Learned estimates of DFT results for materials that may not exist

ML-r2SCAN meta-GGA run on V6MgRu (Pm-3) finished: root mean square (RMS) electron velocity on the Fermi surface = 2.27 ×10⁵ m/s
ML-r2SCAN+rVV10 with HSE06 band edges run on monoclinic MoO2(10-1) on a CaMg2N2(0001) substrate (remark: this method failed a lab check) finished: Schottky barrier to the valence band = 0.49 eV